Estimates, from a fitted model

Columns: ML-estimated band gap [electron volts]; ML-estimated thermal conductivity [W m⁻¹ K⁻¹]; ML-estimated volume per atom [Å^3]; ML-estimated highest optical mode frequency [cm⁻¹]; ML-estimated bulk modulus [GPa]
HHgI3 | 2.53, 0.49, 34.7, 1071, 11.5
Sr2P2S3O2 | 3.15, 1.5, 21.3, 1027, 34.5
EuSF [Pnma] | 2.09, 2.5, 17.69, 351, 88
BaZrTe0.9S2.1 | 1.19, 1.0, 27.5, 369, 57
CdNaP [F-43m] | 1.07, 2.8, 21.7, 236, 47.5
FeMnGd2O6 | 1.25, 2.7, 11.63, 647, 169
Ge4HCl2O2 | 3.10, 1.5, 20.3, 1721, 15.9
LiSi2As3 | 1.66, 13, 21.3, 468, 59
Cs0.36Rb0.64SnI3 [Pnma] | 1.64, 0.28, 43.1, 128, 13.6
CaSe2 | 1.96, 2.1, 25.4, 268, 51
HCCl1.84Na0.16 | 5.81, 1.5, 17.97, 2259, 9.2
Bi2S0.79Te2.21 | 0.25, 0.9, 31.9, 184, 37.9
RuK3O4 | 1.04, 2.1, 17.51, 711, 39.0
Sr0.999Eu0.001ClI | 5.89, 0.8, 32.1, 186, 31.1
MnCuHgSe4 | 0.65, 0.9, 22.7, 243, 51
Tl11O3 | 0.62, 7.5, 25.2, 214, 31.6
Zn2YKTeSe3 | 2.06, 1.2, 27.4, 248, 33.0
ZnS0.33Se0.67 | 2.86, 7.2, 21.7, 299, 70
VCdLiO4 | 3.18, 3.0, 12.29, 874, 84
Se2Si3O8 [P63mc] | 4.96, 5.4, 13.87, 1035, 44.1
Ba3Cu2Br2O4 | 1.75, 2.3, 20.4, 534, 56
Mo3Bi14HfO32 | 2.87, 1.0, 15.23, 853, 63
GaP0.91Sb0.09 [F-43m] | 1.99, 25, 21.0, 377, 83
Ga2MgO2S2 | 3.86, 4.3, 16.29, 662, 79